These calculated values have been blurred a little, so none is exact

[approximate hybrid DFT (HSE06)] bixbyite indium oxide (Ia3̄), N-F pair (N_O–F_O): (3+/2+) defect level above the top of the valence band = 1.2 eV
[approximate hybrid DFT (HSE06)] diamond-cubic germanium (Fd3̄m), Si-Sb pair (Si_Ge–Sb_Ge): binding energy of the complex (E_F at the CBM, positive if bound) = -0.14 eV
[approximate hybrid DFT (HSE06)] alpha-quartz silica (P3₂21), Cu-Hf pair (Cuᵢ–Hf_Si): binding energy of the complex (Hf_Si× + Cuᵢ•• → (Hf_Si–Cuᵢ)••, positive if bound) = 0.82 eV
[approximate hybrid DFT (HSE06)] wurtzite GaN (P63mc), Cd on Ga's site next to O on N's site: binding energy of the complex (E_F at midgap, positive if bound) = 0.68 eV
[approximate hybrid DFT (HSE06)] β-Ga2O3 (C2/m), C on O's site next to Mg on Ga's site: (1-/2-) defect level above the top of the valence band = 3.8 eV
[approximate hybrid DFT (HSE06)] rutile GeO2 (P42/mnm), Sb on Ge's site next to a vacancy of Ge (remark: v_Ge(-4) may not be converged; v_Ge can rearrange into a lower defect): binding energy of the complex (Sb_Ge• + V_Ge′′′′ → (Sb_Ge–V_Ge)′′′, positive if bound) = 1.81 eV
[approximate hybrid DFT (HSE06)] monoclinic hafnium oxide (P2₁/c), Ta-N pair (Ta_Hf–N_O): (3+/0) defect level above the top of the valence band = 1.66 eV
[approximate hybrid DFT (HSE06)] rhombohedral LaAlO3 (R-3c), Sr on La's site next to a vacancy of Al (remark: the host may rearrange around Sr_La–v_Al(+1); a lower state of Sr_La–v_Al(+1) may be missing; the host may rearrange around v_Al(+2); a lower state of v_Al(+2) may be missing): binding energy of the complex (Sr_La′ + V_Al•• → (Sr_La–V_Al)•, positive if bound) = 0.9 eV
[approximate DFT (r2SCAN)] bulk 2H-molybdenum disulfide, interstitial As diffusion, q=0, unpaired electrons: 1 (remark: r2SCAN's barrier changed by -0.16 eV from the smaller supercell to the larger, so it may not be converged in the cell's size; By r2SCAN's final energies the form with 3 unpaired electrons is 0.04 eV lower, but its own barrier failed a test): migration barrier within the (0 0 1) plane = 0.23 eV
[approximate hybrid DFT (HSE06)] bixbyite scandium oxide, N-Mg pair (N_O–Mg_Sc): (1+/0) defect level above the top of the valence band = 2.03 eV
[approximate hybrid DFT (HSE06)] 4H-SiC (P63mc), B on C's site next to Ge on Si's site: (1+/0) defect level above the top of the valence band = 0.39 eV
[approximate hybrid DFT (HSE06)] diamond (carbon), Sn-Sn pair (Sn_C–Sn_C) (remark: Sn_C–Sn_C(0) may not be converged): binding energy of the complex (neutral pair from neutral constituents, positive if bound) = -4.3 eV
[approximate hybrid DFT (HSE06)] corundum (alumina), Y-Si pair (Y_Al–Si_Al) (remark: Si_Al–Y_Al(-3) may not be converged; some electrons of Si_Al–Y_Al(-3) may be the host's own): (1-/3-) defect level above the top of the valence band = 8 eV
[approximate hybrid DFT (HSE06)] cubic Y2O3 (Ia-3), Hf on Y's site next to Si on Y's site: binding energy of the complex (Hf_Y× + Si_Y′ → (Hf_Y–Si_Y)′, positive if bound) = 0.97 eV
[approximate hybrid DFT (HSE06)] m-zirconia, Mg-Cl pair (Mg_Zr–Cl_O) (remark: the host may rearrange around Cl_O(+3); the host may rearrange around Mg_Zr(+2)): binding energy of the complex (Fermi level at the host's own trapped hole's level, positive if bound) = 1.03 eV
[approximate hybrid DFT (HSE06)] InGaZnO4 (P2/m), Sn on In's site next to a vacancy of Ga, an ordered alloy (remark: the host may rearrange around v_Ga(0); v_Ga can rearrange into a lower defect): binding energy of the complex (neutral pair from neutral constituents, positive if bound) = 1.14 eV